compound; space group; case; theory; remark; result
trigonal SiO₂(011̄1) with an orthorhombic Pt₃Ge₂(100) overlayer; -; -; ML-r²SCAN+rVV10; -; shortest film–substrate distance 1.9 angstrom
NbO₄; C2/c; -; ML-hybrid DFT (HSE06); -; predicted smallest direct gap including spin–orbit coupling (SOC) 3.2 eV
Hf2V7Ge14PdO40; P21/m; -; ML-r²SCAN+U; -; magnetic polarization J 0.05 T
BaTa₂Fe₉; R3̄m; -; ML-DFT (r2SCAN); -; magnetic polarization J 1.30 T
CsV₂S₃; Cmcm; -; ML-DFT (r2SCAN); -; Young modulus 48 GPa
ScY₃Zr₃; P6₃/m; -; ML-DFT (r2SCAN); -; R at λ = 650 nm 56 %
MgGe₃O₇; P1̄; Ge antisite on the Mg site (GeMg); ML-r²SCAN with HSE06 band edges; further charges may be stable; transition level ε(0/+1) measured down from the CBM 1.0 eV
C₁₀H₁₇N₃SnI₂; P2₁2₁2₁; -; ML-r²SCAN + spin-orbit coupling; -; conduction-band spin splitting 2 meV